Machine-learning estimates, not calculations

We ran ML-HSE on substitutional phosphorus next to substitutional sulfur in Ge (germanium) and found that its binding energy (positive if they attract) (P_Ge(+1) + S_Ge(0) + 2 e⁻ → P_Ge–S_Ge(-1)) is 0.94 eV. We ran estimated HSE on a substitutional fluorine impurity at the silicon site next to a silicon antisite on the carbon site in 4H-silicon carbide (P6₃mc, hexagonal) and found that its binding energy (positive if they attract) (F_Si(+1) + Si_C(0) → F_Si–Si_C(+1)) is 2.64 eV. We ran ML-HSE on a substitutional carbon impurity at the oxygen site next to a sodium interstitial defect in monoclinic hafnium oxide (P2₁/c, monoclinic) and found that its binding energy (positive if they attract) (C_O(+6) + Na_i(+1) → C_O–Na_i(+7)) is -1 eV. When a substitutional calcium impurity at the zinc site next to a substitutional nitrogen impurity at the oxygen site in InGaZnO₄ (IGZO) (P2/m, monoclinic) (an ordered alloy) is calculated with ML-predicted HSE, the binding energy (positive if they attract) (between neutral defects) is -0.22 eV.